Estimates, from a fitted model

# ML-estimated volume per atom [Å³]; ML-estimated thermal conductivity [W/(cm K)]
ZrAg2O3 (zirconium silver oxide) (#15): 14.05, 0.015
MgCr6Si6 (magnesium chromium silicide) (#191): 12.75, 0.051
KGd2CuSe4 (potassium gadolinium copper selenide): 25.9, 0.013
Al(HSe)3: 20.9, 0.017
K3SmS3O12: 14.66, 0.012
AlN0.98P0.02 (#186): 10.53, 0.68
Ti2Co2GaSb: 15.84, 0.062
Zr7HgH4Se3O2: 14.81, 0.11
Ni0.19Fe0.81Al2O4 (nickel iron aluminum oxide): 9.62, 0.062
TlBi3Se5 (thallium bismuth selenide): 28.9, 0.0073
PtCa2InSi2 (platinum calcium indium silicide): 21.5, 0.14
Cs2Ta3P3O13: 15.94, 0.020
CsCaN7 (cesium calcium nitride): 17.36, 0.018
Li2Fe7B3O16: 9.84, 0.057
Co10Ge3S16: 16.04, 0.042
Rb2NbCsS4 (rubidium niobium cesium sulfide): 33.6, 0.008